Neural-network predictions for materials that may not exist (not calculations).

## amorphous La62As20Al18 oxide
ML-DFT (r2SCAN) results
remark: a learned potential made the glass
ΔE_form: -3.2 eV/atom

## a-(GeO₂)₀.₄₆(SrO)₀.₂₈(MgO)₀.₂₆
ML-DFT (r2SCAN) results
remark: a learned potential made the glass
ΔE_form: -2.6 eV/atom

## a-(SiO₂)₀.₇₄₉(TiO₂)₀.₂₂₆(Ta₂O₅)₀.₀₂₆
ML-DFT (r2SCAN) results
remark: a learned potential made the glass
ΔE_form: -2.9 eV/atom

## amorphous Al51Se41La8 oxynitride with 27% N
ML-DFT (r2SCAN) results
remark: a learned potential made the glass
ΔE_form: -2.1 eV/atom

## a-Ge₄₃Sb₁₂Te₄₅ (at.%)
ML-r2SCAN+D3 results
remark: a learned potential made the glass
ΔE_form: 0.1 eV/atom

## a-Se₄₃S₅₇ (at.%)
ML-r2SCAN+D3 results
remark: a learned potential made the glass
ΔE_form: 0.1 eV/atom

## a-(Ga₂O₃)₀.₅₆₂(TiO₂)₀.₄₃₈
ML-DFT (r2SCAN) results
remark: a learned potential made the glass
ΔE_form: -2.5 eV/atom

## amorphous Al42Mg36Si22 oxide
ML-DFT (r2SCAN) results
remark: a learned potential made the glass
ΔE_form: -3.0 eV/atom

## a-Si₀.₃₇Mg₀.₃₄La₀.₂₉O₀.₉₉N₀.₃₅
ML-DFT (r2SCAN) results
remark: a learned potential made the glass
ΔE_form: -2.6 eV/atom

## a-(La₂O₃)₀.₄₅(Ga₂O₃)₀.₂₇(Al₂O₃)₀.₁₆(Ta₂O₅)₀.₁₂
ML-DFT (r2SCAN) results
remark: a learned potential made the glass
ΔE_form: -3.2 eV/atom

## a-Si₀.₄₉Al₀.₄₄Sc₀.₀₇O₁.₅₇N₀.₁₂
ML-DFT (r2SCAN) results
remark: a learned potential made the glass
ΔE_form: -2.9 eV/atom

## a-Sr₀.₆₇Si₀.₃₃O₀.₉₈N₀.₂₃
ML-DFT (r2SCAN) results
remark: a learned potential made the glass
ΔE_form: -2.7 eV/atom

## a-(Al₂O₃)₀.₂₅₈(SrO)₀.₄₁₅(SiO₂)₀.₃₂₇
ML-DFT (r2SCAN) results
remark: a learned potential made the glass
ΔE_form: -3.2 eV/atom

## a-Ga₁₀Ge₃₄S₅₆ (at.%)
ML-r2SCAN+D3 results
remark: a learned potential made the glass
ΔE_form: -0.3 eV/atom

## a-Sb₂₆Te₇₄ (at.%)
ML-r2SCAN+D3 results
remark: a learned potential made the glass
ΔE_form: 0.0 eV/atom

## a-Si₀.₅₉Sr₀.₄₁O₀.₈₈N₀.₄₇
ML-DFT (r2SCAN) results
remark: a learned potential made the glass
ΔE_form: -2.4 eV/atom